Estimated by a model fitted to DFT

| Formula | Method | Remark | Result |
|---|---|---|---|
| TiRe(111) deposited on LaMg3(111) | ML-estimated r²SCAN+rVV10 | - | separation work 3.3 J/m2 |
| Au(001) coating on C49-structured TiSi2(010) | ML-estimated r²SCAN+rVV10 | this method has passed no lab check, and failed one on pairs that react | ideal work of separation (W_sep) 2.84 J/m2 |
| YSF(10-10) deposited on orthorhombic CsPbBr3(010) | ML-estimated r²SCAN+rVV10 | - | separation work 0.44 J/m2 |
| Nb(100) deposited on CaCd2As2(10-11) | ML-estimated r²SCAN+rVV10 | this method failed a lab check: work of separation | separation work 2.25 J/m2 |